Machine-learning estimates, not calculations

β-Si3N4, Ca–Hf defect pair (Ca_Si–Hf_Si) | surrogate HSE06 hybrid DFT (remark: shallow levels aren't counted) | (0/+1) CTL above the VBM 0.28 eV
bixbyite In2O3, Hf–Sn defect pair (Hf_In–Sn_In) | ML-HSE06 hybrid DFT | E_bind for neutral pair from neutral constituents (energy cost of separating the pair) -0.34 eV
zinc blende SiGe, Sc–Na defect pair (Sc_Ge–Na_i), alloy in an ordered configuration | surrogate HSE06 hybrid DFT | E_bind for EF at the CBM (energy cost of separating the pair) 0.57 eV
HfO2 [Pca21], interstitial Hf next to interstitial Li | ML-estimated HSE06 hybrid DFT | E_bind for (Hf_i–Li_i)⁻¹ formed from Hf_i⁻² + Li_i⁺¹ (energy cost of separating the pair) 0.85 eV
wurtzite GaN [P6_3mc, No. 186], Zr–Na defect pair (Zr_Ga–Na_i) | surrogate HSE06 hybrid DFT | E_bind for (Zr_Ga–Na_i)⁺² formed from Zr_Ga⁺¹ + Na_i⁺¹ (energy cost of separating the pair) -0.36 eV
4H-SiC, Au–Cl defect pair (Au_Si–Cl_C) | ML-HSE06 hybrid DFT | E_bind for (Au_Si–Cl_C)⁺¹ formed from Au_Si⁻¹ + Cl_C⁺² (energy cost of separating the pair) 3.87 eV
beta-Ga2O3 [C2/m], Ca on Ga's site next to Mn on Ga's site | ML-HSE06 hybrid DFT | E_bind for neutral pair from neutral constituents (energy cost of separating the pair) 1.56 eV
diamond cubic Si, Ag–Si defect pair (Ag_Si–Si_i) | ML-estimated HSE06 hybrid DFT | E_bind for (Ag_Si–Si_i)⁻¹ formed from Ag_Si⁻¹ + Si_i⁰ (energy cost of separating the pair) 2.84 eV